Estimated by a model fitted to DFT

4H-SiC, Si-site Re with an adjacent Si vacancy [0] / surrogate r2SCAN / diffusion barrier: 4.74 eV
anatase TiO2, interstitial Te atom carrying total charge +2 / estimated r2SCAN / migration barrier: 1.19 eV